Rough figures, taken from calculations and perturbed at random.

Within approximate HSE06+SOC, the E_seg relative to the bulk for P substituting for Ge in plane 3 (site 1, 4 Ge neighbors) at the a-Ni0.50Ge0.50/Ge interface, sample 3 comes to -0.7 eV.
For substitutional In on Ge site 3 of plane 4, with 3 Ge and 1 Si nearest neighbors, in sample 3 of an amorphous Ti0.50(Si,Ge)0.50 contact to Si0.5Ge0.5, the E_seg relative to the bulk expected from approximate r²SCAN (VASP, relaxed) is about 0.44 eV.
In the case of the Ga-for-Si substitution at plane 5, site 3 (4-fold coordinated by Si) in wide sample 3 of the a-Ti0.50Si0.50-on-Si contact, the E_seg relative to the bulk from approximate r²SCAN (VASP, relaxed, k points: 3) is -0.40 eV.
Next is As substituting for Si in plane 3 (site 4, 4 Si neighbors) at the a-Ti0.50Si0.50/Si interface, sample 26, where approximate HSE06+SOC puts the E_seg relative to the bulk at -0.3 eV.
With the approximate r²SCAN (VASP, relaxed) functional, the E_seg relative to the bulk for interstitial Al in the amorphous film of an a-Ti0.50(Si,Ge)0.50/Si0.5Ge0.5 contact (site 2, 4 Ge and 2 Si neighbors, sample 12) works out to -1.23 eV.
